In6AuSn (space group R3); ML-r2SCAN; transverse elastic wave velocity vt: 1.049 km s⁻¹
LaScSn6 (space group P-3m1); ML-r2SCAN; transverse elastic wave velocity vt: 1.81 km s⁻¹
monoclinic C10F12O4S (space group P21); ML-r2SCAN+rVV10; transverse elastic wave velocity vt: 1.57 km s⁻¹
tetragonal Hf2Ni2InSb (space group I-42d); ML-r2SCAN; transverse elastic wave velocity vt: 2.81 km s⁻¹